AgKHgGeS4 (I-4), Ge vacancy, in the growth that favours it most | ML-r2SCAN with HSE06 band edges (remark: further charges may be stable) | defect formation energy at the valence band maximum (q = +2): 0.67 eV
RhSnCuIn2S6 (#39), point defect Rh_{i}, optimal growth conditions for forming the defect | ML-r2SCAN with HSE06 band edges (remark: further charges may be stable) | defect formation energy at the valence band maximum (q = +2): 1.05 eV
LiHg2GaS4 (I-4), Hg vacancy, in the growth that favours it most | ML-r2SCAN with HSE06 band edges (remark: further charges may be stable) | defect formation energy at the valence band maximum (q = +2): 0.68 eV
CaMg2ZnTe4 (P-1), Zn on Mg's site, in the growth that favours it most | ML-r2SCAN+rVV10 with HSE06 band edges (remark: further charges may be stable) | defect formation energy at the valence band maximum (q = +2): 0.63 eV